{"compound": "Ti₅CuSb₃", "space_group": "P6₃/mcm", "method": "ML-r2SCAN meta-GGA", "remark": "without LO-TO splitting", "top optical phonon [cm⁻¹]": 317}
{"compound": "Zr₄Al₃CoSi₄Ni₄", "space_group": "Immm", "method": "ML-r2SCAN meta-GGA", "plasma frequency [eV]": 2.44}
{"compound": "Rb₃Ga₅SbAs₃Se₇", "space_group": "Imm2", "method": "ML-r2SCAN+rVV10", "remark": "without LO-TO splitting", "top optical phonon [cm⁻¹]": 311}
{"compound": "FeGa₃₅N₃₆", "space_group": "P3m1", "method": "ML-r2SCAN meta-GGA", "electronic permittivity": 5.84}
{"compound": "Hf₃Ni₄Sb₂As₂", "space_group": "I4̄2m", "system": "for T = 300 K", "method": "ML-r2SCAN meta-GGA", "isotopically pure lattice thermal conductivity [W/(m K)]": 8.4}
{"compound": "CdTe₀.₉₃₇₅Se₀.₀₆₂₅/Cd₀.₈₇₅Hg₀.₁₂₅Te interface (substrate: CdSe₀.₄₃₇₅Te₀.₅₆₂₅(001))", "method": "ML-HSE06 with spin–orbit coupling", "remark": "this method failed a lab check", "hole barrier from the first layer into the second [eV]": -0.11}
{"compound": "a-SiO₂/a-HfO₂ (oxide layer: 75% Ta + 25% Sm)", "method": "ML-r2SCAN meta-GGA", "remark": "a learned potential made the glass; this method failed a lab check; the HfO2 is largely crystalline", "threshold shift [V]": -0.194}
{"compound": "CdZnGe₂P₄", "space_group": "Aea2", "method": "ML-r2SCAN meta-GGA", "mean lattice thermal conductivity with one isotope of each element at 300 K by the Boltzmann equation in r2SCAN [W/(m K)]": 19.8}
{"compound": "CuGa2AsSe2", "space_group": "I-4m2", "system": "Pt on Cu's site, in the growth that favours it most", "method": "ML-r2SCAN with HSE06 band edges", "remark": "further charges may be stable", "formation energy with Fermi level in mid gap [eV]": 1.94}
{"compound": "(201̄)-oriented ZnAlP₂N₅ surface", "space_group": "Cm", "method": "ML-r2SCAN+rVV10", "ionization potential [eV]": 5.74}
{"compound": "Li₆Si₂C", "space_group": "Fm3̄m", "method": "ML-r2SCAN meta-GGA", "bulk modulus [GPa]": 43.0}
{"compound": "Fe(110) on CuAlO2(01−12) (delafossite structure)", "method": "ML-r2SCAN+rVV10 with HSE06 band edges", "electron barrier [eV]": 1.74}